| formula | space group | functional | remark | result |
|---|---|---|---|---|
| calcium iodide (0001) (P-3m1) on a barium hexafluoronickelate(IV) (11-20) (R-3m) substrate | - | ML-r2SCAN+rVV10 | this method failed a lab check | work of separation 0.18 J/m² |
| Ba0.5Sr0.5TiO3/NaSbO3 on NaSbO3(001) | - | an ML model of a dielectric-dependent hybrid + spin-orbit coupling | this method failed a lab check | hole barrier from the first layer into the second 1.35 eV |
| Al7AsP6 | Cmc21 | ML-r2SCAN+rVV10 | - | formation energy -0.71 eV per atom |
| lead titanate–KSb0.25Nb0.75O3 heterointerface (substrate: CaSnO3(001)) | - | an ML model of a dielectric-dependent hybrid + spin-orbit coupling | this method failed a lab check | hole barrier from the first layer into the second 1.39 eV |